ScAl3 deposited on AlN(000-1) / ML-r2SCAN with HSE06 band edges (remark: this method failed a lab check) / electron barrier 1.94 eV
MgRhPdSb in F-43m, #216 / ML-r2SCAN meta-GGA / shear modulus 30.7 GPa